These calculated values have been blurred a little, so none is exact.

For the ideal work of separation with unrelaxed surfaces of PtSb deposited on Al<sub>2</sub>O<sub>3</sub> (remark: a learned potential made the glass), approximate r²SCAN yields 0.2 J/m2.
[approximate HSE06] The E<sub>b</sub> (energy cost of separating the pair) for neutral pair from neutral constituents for S replacing N next to Sn replacing Ga in GaN (gallium(III) nitride) is -0.76 eV.
The approximate HSE06 (Ansatz, unrelaxed, k points: 2) value of the electron barrier height shift for a substitutional phosphorus impurity at the amorphous-Co<sub>0.50</sub>Si<sub>0.50</sub>-on-Si contact (sample 2, atomic plane 1, Si site 1, first shell of 1 Co and 3 Si) is -0.49 eV.
We report the approximate r²SCAN ΔE<sub>m</sub> ([0 1 0] direction) for Zn migration by the interstitial mechanism in Al2O3 (C2/m, θ-phase, charge 0) as 0.3 eV.
We consider interstitial Mo diffusion in θ-aluminium oxide (C2/m, #12, 2+ charge state, unpaired electrons: 2), for which the approximate r²SCAN upper-bound migration barrier for 3D percolation is about 2.08 eV.
Approximate HSE06 predicts the E<sub>b</sub> (energy cost of separating the pair) for (B<sub>C</sub>-O<sub>C</sub>)<sup>1-</sup> formed from B<sub>C</sub><sup>1-</sup> + O<sub>C</sub><sup>0</sup> for a B substitutional next to an O substitutional in C (carbon) (Fd-3m, #227) to be about 1.54 eV.
